Output of a DFT surrogate for possibly hypothetical materials (not simulated directly).

Calculations on crystalline Ti3Tl on amorphous ZrO2 with 4.5 O/nm² between them with ML-r2SCAN meta-GGA (remark: a learned potential made the glass) yield an unrelaxed interfacial separation energy per unit area of 3.77 J/m^2.

Calculations on a film of crystalline AgIr on a-HfO2 with ML-r2SCAN meta-GGA (remark: a learned potential made the glass) yield an unrelaxed interfacial separation energy per unit area of 1.09 J/m^2.

Calculations on largely disordered HfNi on amorphous HfO2 with 4.5 O/nm² between them with ML-r2SCAN meta-GGA (remark: a learned potential made the glass) yield an unrelaxed interfacial separation energy per unit area of 4.17 J/m^2.

With ML-r2SCAN meta-GGA, we obtain for PbRh on amorphous HfSiO4 (remark: a learned potential made the glass) an unrelaxed interfacial separation energy per unit area of 0.17 J/m^2.

With ML-r2SCAN meta-GGA, we obtain for a film of CrY on a-SiO2 (remark: a learned potential made the glass) an unrelaxed interfacial separation energy per unit area of 2.91 J/m^2.

Calculations on a film of crystalline TiTc on a-HfO2, interfacial oxygen 4.5 nm⁻² with ML-r2SCAN meta-GGA (remark: a learned potential made the glass) yield an unrelaxed interfacial separation energy per unit area of 3.58 J/m^2.

With ML-r2SCAN meta-GGA, we obtain for a film of Zr3Ca on a-SiO2 (remark: a learned potential made the glass) an unrelaxed interfacial separation energy per unit area of 2.64 J/m^2.

Calculations on Au3Nb on amorphous Al2O3 with ML-r2SCAN meta-GGA (remark: a learned potential made the glass) yield an unrelaxed interfacial separation energy per unit area of 0.67 J/m^2.

With ML-r2SCAN meta-GGA, we obtain for a film of largely disordered BaW on a-HfO2 (remark: a learned potential made the glass) an unrelaxed interfacial separation energy per unit area of 2.68 J/m^2.

With ML-r2SCAN meta-GGA, we obtain for a film of SbRh on a-Al2O3 (remark: a learned potential made the glass) an unrelaxed interfacial separation energy per unit area of 0.13 J/m^2.

With ML-r2SCAN meta-GGA, we obtain for a film of Sr3V on a-SiO2 (remark: a learned potential made the glass) an unrelaxed interfacial separation energy per unit area of 3.03 J/m^2.

With ML-r2SCAN meta-GGA, we obtain for a film of crystalline Tc on a-ZrO2 (remark: a learned potential made the glass) an unrelaxed interfacial separation energy per unit area of 2.41 J/m^2.

With ML-r2SCAN meta-GGA, we obtain for a film of Mg3Sn on a-ZrO2 (remark: a learned potential made the glass) an unrelaxed interfacial separation energy per unit area of 1.93 J/m^2.

Calculations on a film of Al3Sb on a-SiO2 with ML-r2SCAN meta-GGA (remark: a learned potential made the glass) yield an unrelaxed interfacial separation energy per unit area of 0.51 J/m^2.

With ML-r2SCAN meta-GGA, we obtain for a film of Fe3V on a-ZrO2 (remark: a learned potential made the glass) an unrelaxed interfacial separation energy per unit area of 2.90 J/m^2.

With ML-r2SCAN meta-GGA, we obtain for a film of largely disordered CdY on a-ZrO2, interfacial oxygen 4.5 nm⁻² (remark: a learned potential made the glass) an unrelaxed interfacial separation energy per unit area of 4.30 J/m^2.

With ML-r2SCAN meta-GGA, we obtain for FeCd on amorphous HfO2 (remark: a learned potential made the glass) an unrelaxed interfacial separation energy per unit area of 0.53 J/m^2.

With ML-r2SCAN meta-GGA, we obtain for Sr3Ga on amorphous SiO2 (remark: a learned potential made the glass) an unrelaxed interfacial separation energy per unit area of 2.76 J/m^2.

Calculations on PbTi on amorphous SiO2 with ML-r2SCAN meta-GGA (remark: a learned potential made the glass) yield an unrelaxed interfacial separation energy per unit area of 0.14 J/m^2.

Calculations on Al3Pd on amorphous HfSiO4 with ML-r2SCAN meta-GGA (remark: a learned potential made the glass) yield an unrelaxed interfacial separation energy per unit area of 1.15 J/m^2.

With ML-r2SCAN meta-GGA, we obtain for a film of crystalline NbTaN2 on a-HfSiO4 (remark: a learned potential made the glass) an unrelaxed interfacial separation energy per unit area of 0.75 J/m^2.

With ML-r2SCAN meta-GGA, we obtain for a film of TiV on a-HfO2, interfacial oxygen 2 nm⁻² (remark: a learned potential made the glass) an unrelaxed interfacial separation energy per unit area of 3.91 J/m^2.

With ML-r2SCAN meta-GGA, we obtain for a film of crystalline Hf3VC4 on a-Al2O3, interfacial oxygen 7 nm⁻² (remark: a learned potential made the glass) an unrelaxed interfacial separation energy per unit area of 2.05 J/m^2.

With ML-r2SCAN meta-GGA, we obtain for a film of Sb on a-Al2O3 (remark: a learned potential made the glass) an unrelaxed interfacial separation energy per unit area of 0.23 J/m^2.

Calculations on a film of NiTa on a-ZrO2 with ML-r2SCAN meta-GGA (remark: a learned potential made the glass) yield an unrelaxed interfacial separation energy per unit area of 3.22 J/m^2.

With ML-r2SCAN meta-GGA, we obtain for a film of crystalline TaTiN2 on a-HfO2, interfacial oxygen 2 nm⁻² (remark: a learned potential made the glass) an unrelaxed interfacial separation energy per unit area of 3.55 J/m^2.

Calculations on crystalline ZnSb on amorphous Al2O3 with ML-r2SCAN meta-GGA (remark: a learned potential made the glass) yield an unrelaxed interfacial separation energy per unit area of 0.63 J/m^2.

With ML-r2SCAN meta-GGA, we obtain for a film of InZr on a-ZrO2 (remark: a learned potential made the glass) an unrelaxed interfacial separation energy per unit area of 2.14 J/m^2.

With ML-r2SCAN meta-GGA, we obtain for crystalline MgNb on amorphous HfO2 with 7 O/nm² between them (remark: a learned potential made the glass) an unrelaxed interfacial separation energy per unit area of 3.04 J/m^2.

Calculations on a film of crystalline Os3Nb on a-Al2O3, interfacial oxygen 4.5 nm⁻² with ML-r2SCAN meta-GGA (remark: a learned potential made the glass) yield an unrelaxed interfacial separation energy per unit area of 2.06 J/m^2.

With ML-r2SCAN meta-GGA, we obtain for largely disordered Cr3Zr on amorphous HfO2 (remark: a learned potential made the glass) an unrelaxed interfacial separation energy per unit area of 3.87 J/m^2.

With ML-r2SCAN meta-GGA, we obtain for a film of largely disordered PtTi on a-Al2O3, interfacial oxygen 2 nm⁻² (remark: a learned potential made the glass) an unrelaxed interfacial separation energy per unit area of 3.34 J/m^2.